# Properties predicted by machine learning

Within ML-r2SCAN+rVV10 with HSE06 band edges, the CdF2(110)–Rh(001) interface is found to have an electron barrier of 0.87 eV.

the SnO2(100)–Ta(110) interface was studied in ML-r2SCAN+rVV10 with HSE06 band edges, where its electron barrier equals -0.48 eV.

the YPO4(100)–Al3Sc(111) interface was studied in ML-r2SCAN+rVV10 with HSE06 band edges, where its electron barrier equals 3.04 eV.

the NaF(001)–Pb(001) interface was studied in ML-r2SCAN+rVV10 with HSE06 band edges, where its electron barrier equals 4.11 eV.

the CdF2(110)–Ni(001) interface was studied in ML-r2SCAN+rVV10 with HSE06 band edges, where its electron barrier equals 0.55 eV.

the Si2N2O(110)–Ir(001) interface was studied in ML-r2SCAN+rVV10 with HSE06 band edges, where its electron barrier equals 4.44 eV.

the corundum-structured Al2O3(0001)–Tl(0001) interface was studied in ML-r2SCAN+rVV10 with HSE06 band edges, where its electron barrier equals 4.79 eV.

Within ML-r2SCAN+rVV10 with HSE06 band edges, W(110) on Sc2O3(110) (bixbyite structure) is found to have an electron barrier of 1.75 eV.

Within ML-r2SCAN+rVV10 with HSE06 band edges, the KCl(110)–CuAu(101) interface is found to have an electron barrier of 2.98 eV.

Within ML-r2SCAN+rVV10 with HSE06 band edges, Ni(001) on AlF3(10−10) (rhombohedral trifluoride structure) is found to have an electron barrier of 2.70 eV.

Within ML-r2SCAN+rVV10 with HSE06 band edges, the SrMoO4(001)–Ir(001) interface is found to have an electron barrier of 1.40 eV.

the LaOBr(001)–Fe(110) interface was studied in ML-r2SCAN+rVV10 with HSE06 band edges, where its electron barrier equals 1.29 eV.

Within ML-r2SCAN+rVV10 with HSE06 band edges, the Y2SiO5(−111)–Sn(100) interface is found to have an electron barrier of 2.92 eV.

Within ML-r2SCAN+rVV10 with HSE06 band edges, the Bi2O3(010)–Ag(111) interface is found to have an electron barrier of 1.29 eV.

the SnO2-ended BaSnO3(001)–CuAu(101) interface was studied in ML-r2SCAN+rVV10 with HSE06 band edges, where its electron barrier equals 0.27 eV.

Within ML-r2SCAN+rVV10 with HSE06 band edges, the CdF2(110)–Bi(0001) interface is found to have an electron barrier of 1.04 eV.

the MgF2(110)–AgMg(110) interface was studied in ML-r2SCAN+rVV10 with HSE06 band edges, where its electron barrier equals 2.11 eV.

Within ML-r2SCAN+rVV10 with HSE06 band edges, the LiCl(110)–Ni(111) interface is found to have an electron barrier of 3.70 eV.

Within ML-r2SCAN+rVV10 with HSE06 band edges, the corundum-structured In2O3(11−20)–Na(110) interface is found to have an electron barrier of -0.74 eV.

Within ML-r2SCAN+rVV10 with HSE06 band edges, the rutile-structured GeO2(101)–Sn(100) interface is found to have an electron barrier of 0.61 eV.

the GaPO4(01−12)–Rh(001) interface was studied in ML-r2SCAN+rVV10 with HSE06 band edges, where its electron barrier equals 2.71 eV.

the Nb2O5(111)–Zr(0001) interface was studied in ML-r2SCAN+rVV10 with HSE06 band edges, where its electron barrier equals 0.34 eV.

Within ML-r2SCAN+rVV10 with HSE06 band edges, the Y2O3(110)–Os(0001) interface is found to have an electron barrier of 2.54 eV.

Within ML-r2SCAN+rVV10 with HSE06 band edges, the SrF2(111)–Ag(111) interface is found to have an electron barrier of 3.66 eV.

Within ML-r2SCAN+rVV10 with HSE06 band edges, Cr(110) on HfGeO4(001) (scheelite structure) is found to have an electron barrier of 1.86 eV.

Ag(111) on YAlO3(001) (orthorhombic perovskite structure) was studied in ML-r2SCAN+rVV10 with HSE06 band edges, where its electron barrier equals 3.61 eV.

Tl(0001) on Y2Si2O7(110) (thortveitite structure) was studied in ML-r2SCAN+rVV10 with HSE06 band edges, where its electron barrier equals 2.32 eV.

the MgO(001)–Ca(111) interface was studied in ML-r2SCAN+rVV10 with HSE06 band edges, where its electron barrier equals 2.08 eV.

Within ML-r2SCAN+rVV10 with HSE06 band edges, the Ta3N5(011)–Ru(0001) interface is found to have an electron barrier of 0.35 eV.

Within ML-r2SCAN+rVV10 with HSE06 band edges, Cu(111) on SiO2(101) (α-cristobalite structure) is found to have an electron barrier of 3.90 eV.

the Ta3N5(110)–Al(111) interface was studied in ML-r2SCAN+rVV10 with HSE06 band edges, where its electron barrier equals 0.25 eV.

Within ML-r2SCAN+rVV10 with HSE06 band edges, the Li3PO4(110)–Bi(0001) interface is found to have an electron barrier of 5.10 eV.